Ca3WO6 (space group R-3, rhombohedral)
functional: ML-DFT-r2SCAN
ε_inf: 3.70

GdTa3O6 (space group P-42m)
functional: ML-DFT-HSE06
ε_inf: 7.53

ZrTiHg2MoO8 (space group P-3m1, trigonal)
functional: ML-HSE06, on the structure from r²SCAN+U
ε_inf: 5.73

Mg3NbCu3O8 (space group P21/m)
functional: ML-DFT-HSE06
ε_inf: 4.54

MgTa2O6 (space group P321, trigonal)
functional: ML-r²SCAN+U and HSE06
ε_inf: 4.45

ZnCN2 (space group P42/mmc)
functional: ML-DFT-r2SCAN
high-frequency dielectric constant ε∞ (r2SCAN): 3.66

RbGaSiS4 (space group I-4, tetragonal)
functional: ML-DFT-HSE06
ε_inf: 3.90

Mg2ZnO3 (space group I4/mmm, tetragonal)
functional: ML-DFT-r2SCAN
ε_inf: 3.51

GaInAl2O4 (space group Pna21)
functional: ML-DFT-r2SCAN
high-frequency dielectric constant ε∞ (r2SCAN): 5.27

Ca10InNb5O24 (space group P1, triclinic)
functional: ML-DFT-r2SCAN
ε_inf: 4.18

InGeSe (space group R-3m, rhombohedral)
functional: ML-DFT-r2SCAN
high-frequency dielectric constant ε∞ (r2SCAN): 9.4

C10H12ScMo6O2PdS4 (space group P-1)
functional: ML-DFT-HSE06
ε_inf: 6.51

Ca4MnTiO8 (space group P-1, triclinic)
functional: ML-DFT-HSE06
ε_inf: 4.54

Li5TcN4 (space group Pmmn)
functional: ML-r²SCAN and HSE06
ε_inf: 4.55

Mg3Se2O (space group Cmc21, orthorhombic)
functional: ML-r²SCANh
ε_inf: 3.94

Na4Ga3Ge3O12Cl (space group P-43n)
functional: ML-DFT-r2SCAN
ε_inf: 2.47